Approximate values from a learned model

When amorphous Ba74Ga23Zr3 oxide is calculated with ML-r2SCAN+rVV10 (remark: a learned potential made the glass), the average coordination number of the cations is 5.57.